| Crystal | Symmetry | Case | Theory | E_f [eV] |
|---|---|---|---|---|
| HgIn2Ir | #136 | neutral vacancy on the In sublattice (VIn), In-rich conditions | ML-DFT (r2SCAN) | 2.42 |
| Ba3InN | #127 | neutral vacancy on the N sublattice (VN), N-rich conditions | ML-DFT (r2SCAN) | 0.99 |
| PdRhSn2 | #26 | neutral vacancy on the Pd sublattice (VPd), Pd-rich conditions | ML-DFT (r2SCAN) | 1.51 |
| N4Ti8Zn | #87 | neutral vacancy on the N sublattice (VN), N-rich conditions | ML-DFT (r2SCAN) | 4.56 |
| GaNi2PdRh2 | #164 | neutral vacancy on the Pd sublattice (VPd), Pd-rich conditions | ML-DFT (r2SCAN) | 1.25 |
| AuBeRu7Se18 | #12 | neutral vacancy on the Au sublattice (VAu), Au-rich conditions | ML-DFT (r2SCAN) | 1.10 |
| Ba9Hf7O21 | P4/mmm | neutral Ba vacancy, Ba-rich | ML-r2SCAN+rVV10 | 1.84 |
| GeIn2S | #122 | neutral vacancy on the S sublattice (VS), S-rich conditions | ML-hybrid DFT (HSE06) | 2.77 |
| SrMg2Zn7Au5 | Cmcm | neutral Mg vacancy, Mg-rich | ML-DFT (r2SCAN) | 1.46 |
| C13H14FeO5 | #2 | neutral vacancy on the O sublattice (VO), O-rich conditions | ML-DFT (r2SCAN) | 3.57 |
| BCsIrRuZn | #139 | neutral vacancy on the Ru sublattice (VRu), Ru-rich conditions | ML-r2SCAN+rVV10 | 1.61 |
| HfN4ScTi2 | #10 | neutral vacancy on the N sublattice (VN), N-rich conditions | ML-DFT (r2SCAN) | 3.64 |
| Cs2Ni3S4 | Fmmm | neutral S vacancy, S-rich | ML-DFT (r2SCAN) | 2.70 |
| NpPdTe2 | #156 | neutral vacancy on the Pd sublattice (VPd), Pd-rich conditions | ML-r2SCAN+rVV10 | 0.65 |
| MnPtSi3 | #63 | neutral vacancy on the Pt sublattice (VPt), Pt-rich conditions | ML-DFT (r2SCAN) | 2.78 |
| Ba3GaN | #62 | neutral vacancy on the N sublattice (VN), N-rich conditions | ML-DFT (r2SCAN) | 1.36 |